Surrogate-model predictions

With ML-estimated r2SCAN, we obtain for interstitial Sr (Sr_i) diffusion in α-quartz SiO2 (doubly positive) a migration barrier of 0.38 eV.
Calculations on an interstitial Fe atom next to a Sc-for-Hf substitution in m-HfO2 with surrogate HSE06 yield a binding energy Eb for (Sc_Hf–Fe_i)′′ formed from Sc_Hf′ + Fe_i′ (energy released on pairing) of 0.06 eV.
Calculations on As on Ga's site next to Sc on In's site in InGaZnO4 [P2/m] (an ordered alloy) with ML-estimated HSE06 (remark: shallow levels aren't counted) yield a (2+/0) charge transition level above the VBM of 2.71 eV.
Calculations on C on O's site next to a vacancy of Zr in monoclinic ZrO2 [P21/c] with ML-predicted HSE06 (remark: shallow levels aren't counted) yield a (2-/6-) charge transition level above the VBM of 4.26 eV.
Calculations on Si on O's site next to interstitial Mn in β-Ga2O3 [C2/m] with ML-HSE06 (remark: shallow levels aren't counted) yield a (6+/4+) charge transition level above the VBM of 1.55 eV.
Calculations on an interstitial C atom next to substitutional Sc in c-Si with ML-estimated HSE06 (remark: shallow levels aren't counted) yield a (0/-) charge transition level above the VBM of 0.78 eV.
Calculations on a Si-for-Al substitution next to a Sb-for-Al substitution in wurtzite AlN [P63mc, #186] with ML-estimated HSE06 yield a binding energy Eb for Fermi level at the conduction band minimum (energy released on pairing) of 1.31 eV.
Calculations on vacancy-mediated Cd diffusion on the Al sublattice in corundum Al2O3 (net charge -4) with surrogate r2SCAN yield a migration barrier of 2.5 eV.
Calculations on interstitial Mo (Mo_i) diffusion in zinc-blende CdTe (singly positive) with ML-predicted r2SCAN yield a migration barrier of 0.85 eV.
Calculations on Ga on C's site next to Sb on Si's site in 4H-SiC [P63mc] with ML-predicted HSE06 (remark: shallow levels aren't counted) yield a (+/0) charge transition level above the VBM of 0.8 eV.
With ML-estimated HSE06, we obtain for a Lu-for-Si substitution next to a Li-for-Si substitution in β-Si3N4 (remark: shallow levels aren't counted) a (+/0) charge transition level above the VBM of 0.45 eV.
Calculations on a Mn-for-Zn substitution next to a Li-for-Zn substitution in wurtzite ZnO with ML-HSE06 (remark: shallow levels aren't counted) yield a (0/-) charge transition level above the VBM of 1.55 eV.
Calculations on a Sn-for-Ga substitution next to a Ba-for-Ga substitution in wurtzite GaN [P63mc, #186] with surrogate HSE06 (remark: shallow levels aren't counted) yield a (+/0) charge transition level above the VBM of 0.7 eV.
Calculations on an interstitial Cr atom next to a Ga-for-F substitution in cubic CaF2 with ML-predicted HSE06 yield a binding energy Eb for Fermi level in the middle of the gap (energy released on pairing) of 1.69 eV.